At the ML-r²SCAN level, an amorphous SiO2/HfO2 stack with a layer of arsenic oxide at a cation areal density of 3.6×10¹⁴ cm⁻² (remark: a learned potential made the glass; this method failed a lab check; the HfO2 is largely crystalline) shows a threshold shift of -0.442 V.

At the ML-r²SCAN level, an amorphous SiO2/HfO2 stack with a layer of molybdenum oxide at a cation areal density of 10.9×10¹⁴ cm⁻² (remark: a learned potential made the glass; this method failed a lab check; the HfO2 is largely crystalline) shows a threshold shift of -0.245 V.

At the ML-r²SCAN level, a stack with a mixed oxide of carbon (50%) and thorium (50%) between amorphous SiO2 and amorphous HfO2 (remark: a learned potential made the glass; this method failed a lab check; the HfO2 is largely crystalline) shows a threshold shift of -0.493 V.

According to ML-r²SCAN, a stack with a mixed oxide of calcium (75%) and bismuth (25%) between amorphous SiO2 and amorphous HfO2 (remark: a learned potential made the glass; this method failed a lab check; the HfO2 is largely crystalline) has a threshold shift of -0.916 V.

At the ML-r²SCAN level, a stack with a mixed oxide of tungsten (50%) and lithium (50%) between amorphous SiO2 and amorphous HfO2 (remark: a learned potential made the glass; this method failed a lab check; the HfO2 is largely crystalline) shows a threshold shift of -0.658 V.

According to ML-r²SCAN, a stack with a mixed oxide of lutetium (50%) and promethium (50%) between amorphous SiO2 and amorphous HfO2 (remark: a learned potential made the glass; this method failed a lab check; the HfO2 is largely crystalline) has a threshold shift of -0.399 V.

According to ML-r²SCAN, a stack with a mixed oxide of phosphorus (75%) and calcium (25%) between amorphous SiO2 and amorphous HfO2 (remark: a learned potential made the glass; this method failed a lab check; the HfO2 is largely crystalline) has a threshold shift of -0.546 V.

At the ML-r²SCAN level, a stack with a mixed oxide of thallium (75%) and sodium (25%) between amorphous SiO2 and amorphous HfO2 (remark: a learned potential made the glass; this method failed a lab check; the HfO2 is largely crystalline) shows a threshold shift of -1.295 V.